A fitted model's guesses (not simulated directly).

[ML-r2SCAN meta-GGA] monoclinic Cu1 Hf2 Sc1 in P2_1/m, no. 11: ε2 at 1.25 eV excluding the intraband (Drude) term = 32
[ML-r2SCAN meta-GGA] tetragonal Ho1 Mn1 O4 in I4_1/amd, no. 141, for T = 300 K: heat-capacity-weighted relative anharmonic linewidth (% of phonon frequency) = 2.0
[ML-r2SCAN+rVV10] CdGeAs2 (110)/BaMg2As2 (0001) stack, lattice match 2: d_min (film–substrate) = 2.5 Å
[ML-r2SCAN meta-GGA] cubic Ag1 Ni3 in Pm-3n, no. 223: minimum reflectance of the dip = 54 %
[ML-r2SCAN meta-GGA] orthorhombic Cu1 Pt1 Zn2 in Imm2, no. 44: luminous transmittance of a 10 nm thick film = 35 %
[ML-r2SCAN meta-GGA] cubic Cd1 Nd1 Pt4 in F-43m, no. 216: energy of the lowest-lying plasmon = 12 eV
[ML-r2SCAN meta-GGA] orthorhombic Al2 Rh7 Zn2 in Imm2, no. 44: root mean square (RMS) electron velocity on the Fermi surface = 2.9 ×10⁵ m/s
[ML-r2SCAN meta-GGA] HfCr6CuRuS12 in P4/mmm: elastic stiffness constant C11 = 166 GPa